Figure 3. Structure of scandium iodide, whose ML-estimated rigidity is 8 GPa.
Figure 3. Structure of thulium(III) bromide, whose ML-estimated rigidity is 10 GPa.